A fitted model's guesses for real and hypothetical materials (not simulated directly).

When AgCrS2 (space group P63mc) is calculated with ML-HSE06, on the structure from r2SCAN+rVV10, the electronic permittivity is 8.6.